Surrogate-model predictions for possibly hypothetical materials (not simulated directly)

tetragonal Pr2MoO6 (I4_1/acd, No. 142) by ML-DFT (r2SCAN) (remark: 4f levels left out) => predicted band-gap energy 2.91 eV
Ti3Se2S4 (P3m1, No. 156), (11-20) surface plane by ML-r²SCAN+D4 => E_surf 0.69 J m⁻²